ML estimates (not calculations):

the orthorhombic BaGeN<sub>2</sub>(001) surface [Cmce] was studied in ML-r²SCAN, where its ionization energy equals 3.83 eV. Within ML-r²SCAN+rVV10, the orthorhombic AlGaPS(010) surface [Pbcn] is found to have an ionization energy of 5.77 eV.